Estimates, from a fitted model

Columns: ML-estimated bandgap [electronvolts]; ML-estimated Debye characteristic temperature [K]; ML-estimated melting point [K]; ML-estimated enthalpy of formation ΔH_f [eV/atom]; ML-estimated volume per atom V₀ [Å³ per atom]
Co0.8Mn0.2Re2O8: 2.73 260 1062 -1.63 15.78
K2O4Pt3: 1.55 210 1309 -0.94 16.63
Zn3SSe2: 2.87 290 1747 -0.93 21.7
DyIn3S5.9Se0.1: 1.28 270 1331 -1.12 22.0
FeMgMo3O8: 1.05 480 1529 -2.13 10.90
Sr3GeO5: 4.64 380 2109 -2.91 15.14
Eu2Si2O7: 3.45 430 1901 -3.37 12.97
Mg4SiO6 [Cc]: 7.63 770 2126 -3.18 10.06